Estimates for ideal, clean interfaces

Compound; Functional; Remark; Work of separation [J/m²]
BeF2 (10-10)/TlSbTe2 (0001); ML-estimated r²SCAN+rVV10; -; 0.3
bcc W (111)/Sm2O2S (0001); ML-estimated r²SCAN+rVV10; this method failed a lab check: work of separation; 2.3
HfSi2 (021)/Hf5Al3N (10-10); ML-estimated r²SCAN+rVV10; -; 3.2
BaPd (010)/LaNi2 (111); ML-estimated r²SCAN+rVV10; -; 1.16
P6/mmm BaAg5(0001) on P6/mmm SrAg5(0001); ML-estimated r²SCAN+rVV10; -; 2.11
Pnma HfSi(001) on F-43m ZnS(111)B; ML-estimated r²SCAN+rVV10; this method failed a lab check: work of separation; 1.63
Sb (01-15)/CaIr2P2 (10-10); ML-estimated r²SCAN+rVV10; this method failed a lab check: work of separation; 1.28
Cr (110)/TiS3 (001); ML-estimated r²SCAN+rVV10; this method failed a lab check: work of separation; 3.47
Co3O4 (110)/AlAs (110); ML-estimated r²SCAN+rVV10; -; 1.95
ScGe (010)/YSi (010); ML-estimated r²SCAN+rVV10; -; 1.6
Rh (111)/NiMnSb (110); ML-estimated r²SCAN+rVV10; -; 3.83
LuRh2 (111)/CoSi2 (111); ML-estimated r²SCAN+rVV10; -; 4.36
Pd(111) on RuB2(210) (ruthenium diboride structure); ML-estimated r²SCAN+rVV10; this method has passed no lab check, and failed one on pairs that react; 3.96
MgTe (11-20)/ZnO (11-20); ML-estimated r²SCAN+rVV10; -; 0.97
LaNi2 (100)/Ba2HfS4 (001); ML-estimated r²SCAN+rVV10; this method failed a lab check: work of separation; 1.35
K2PdCl6 (110)/InSb (110); ML-estimated r²SCAN+rVV10; -; 0.69